A fitted model's guesses for real and hypothetical materials (not calculations).

Formula  Space group  Functional  Result
YPtGa<sub>2</sub>Al<sub>4</sub>  P4/mmm  ML-r2SCAN  plasma frequency 4.52 eV
FeCo<sub>2</sub>Pt<sub>6</sub>  C2/m  ML-r2SCAN  plasma frequency 4.62 eV
TaAlZn<sub>3</sub>Cu  Pnma  ML-r2SCAN  plasma frequency 4.02 eV
Rh<sub>4</sub>CuSb<sub>3</sub>  Pmmm  ML-r2SCAN  plasma frequency 4.15 eV
Ta8Nb2Al  Amm2  ML-r2SCAN  plasma frequency 3.94 eV
Ti5Ga  P-62m  ML-r2SCAN  plasma frequency 2.48 eV
Bi<sub>3</sub>Ni<sub>4</sub>Ge<sub>4</sub>  Immm  ML-r2SCAN  plasma frequency 4.12 eV
Sc<sub>23</sub>TiAl<sub>3</sub>Ir<sub>4</sub>  Fm-3m  ML-r2SCAN, from the Fermi surface  mean plasma frequency 1.22 eV
Sr<sub>2</sub>RhIrZn<sub>2</sub>  C2/m  ML-r2SCAN+rVV10  plasma frequency 2.67 eV
TiMnCo4  Cmm2  ML-r2SCAN  plasma frequency 3.66 eV
ZrRh<sub>2</sub>Zn  P4/mmm  ML-r2SCAN  plasma frequency 2.77 eV
Co<sub>2</sub>AuZn<sub>3</sub>  Cmmm  ML-r2SCAN  plasma frequency 5.00 eV
Ag<sub>2</sub>Te<sub>2</sub>Se  R-3m  ML-r2SCAN+rVV10  plasma frequency 5.02 eV
La15SmZnInSi9  I41md  ML-r2SCAN  plasma frequency 1.34 eV
Ca<sub>2</sub>AgGePt<sub>2</sub>  P1  ML-r2SCAN  plasma frequency 3.37 eV
BaFe2InRu  P4/nmm  ML-r2SCAN  plasma frequency 2.56 eV